Values estimated by a neural network for known or invented materials

When Ag₂Zn₃Ga in P-1 is calculated with ML-r2SCAN, the Im ε_inter at ħω = 1 eV is 50.0.
When Ti2WB6 in P6/mmm is calculated with ML-r2SCAN, the Im ε_inter at ħω = 1 eV is 32.5.